ML-r2SCAN+rVV10 with HSE06 band edges predicts that GaSe(0001) [P63/mmc]/rhombohedral LaAlO3(01-12) has a valence band discontinuity ΔE_v (positive if higher in GaSe) of 0.3 eV.